## rhombohedral scandium bromide ScBr₃ (R3̄, #148), evaluated at temperature T = 300 K
ML-r2SCAN+U+rVV10 results
median mean free path of heat-carrying phonons: 16.0 nm

## NaSbS2 (P21/c), at 300 K
ML-DFT (r2SCAN) results
median mean free path of heat-carrying phonons: 12.5 nm